Crystal; Symmetry; Method; Result
RhVSc; Imma, orthorhombic; ML-DFT-r2SCAN; total magnetic moment per atom 0.001 μB/atom
SnNbMg2BaO6; P213, cubic; ML-DD-r²SCANH with spin-orbit coupling; difference between the lowest direct and fundamental band gaps (E_dir − Eg) in DD-r2SCANH 0.090 eV
VNb2S4; C2/m, monoclinic; ML-DFT-r2SCAN; transverse acoustic velocity 3.66 km s⁻¹
Zn4InMg3La2; P-4m2, tetragonal; ML-DFT-r2SCAN; optical absorption per unit volume of a small spherical particle in water between 400 and 700 nm 18.4 μm²/μm³